This document contains no calculations or measurements, only machine-learned estimates of what each named method would give. Some random noise has been added.

For the segregation energy of one Zr atom in an interstitial position located at the Si(111)/Hf5Ge3 (Mn5Si3 type) boundary (remark: an idealized interface), ML-r2SCAN yields -3.6 eV.
[ML-HSE06] The interstitial trapping energy (energy before capture minus energy after, neutral charge states throughout) for Zn at an interstitial site attached to a vacancy with two As on neighbouring lattice sites in Si (Fd-3m) is 4.74 eV.
In ML-HSE06, the total neutral-cluster binding energy associated with a monovacancy with one Sn and two Sb substituted in its first shell in Ge (Fd-3m) is about 3.9 eV.
Entry for a complex of a vacant Ti site and the Cu interstitial at nearest-neighbour separation in anatase TiO2 (remark: all defects neutral): ML-HSE06 binding energy = 5.5 eV.
The impurity-modified work of separation obtained with ML-r2SCAN+rVV10 for the CoAl(110)/C54-type TiSi2(111) stack with 1.1e15 C atoms per square centimetre between the layers (remark: this method has passed no lab check, and failed one on pairs that react) is 2.3 J/m².
[ML-HSE06] The binding energy (neutral pair relative to its separate neutral parts, positive if bound) for interstitial Pd with one Y atom in place of a host Ge atom as its nearest neighbour in SiGe, ordered as zinc blende (the real alloy is random) is 2.0 eV.
Property: total binding energy (fully separated minus clustered, neutral charge states throughout); system: a monovacancy with two Mg and two Bi substituted in its first shell in Si; ML-HSE06 value: about 7.3 eV.
Q: What is the ML-r2SCAN segregation energy (best interface site versus semiconductor bulk, negative values favour pile-up) for the F interstitial at the Hf4CuSi4/Si(001) interface (remark: an idealized interface)? A: about -1.6 eV.
The pairwise binding energy for a vacancy on the Cu sublattice and the As_O substitutional defect on neighbouring sites in cuprite Cu2O (remark: all defects neutral), according to ML-HSE06, is about 0.74 eV.
In ML-r2SCAN, the solute segregation energy (energy with the dopant at its preferred interface site less that with it in the semiconductor) associated with a substitutional Mg atom at the interface of SiGe(001) with an overlayer of Y (remark: an idealized interface) is about -1.8 eV.
ML-HSE06 puts the pair stabilization energy (energy saved by combining two neutral defects into a neutral complex) for the Mo-on-Sn substitution next to a single O vacancy in SnO2 (P42/mnm) at 0.93 eV.
Density functional theory with ML-r2SCAN+rVV10 puts the work of separation (relaxed separated slabs minus the joined interface, per unit area, with the impurity on its preferred side) for Tl(0001) deposited over B at a coverage of 1/2 ML on ζ-Fe2N-type W2C(101) (remark: this method has passed no lab check, and failed one on pairs that react) at about 1.4 J/m².
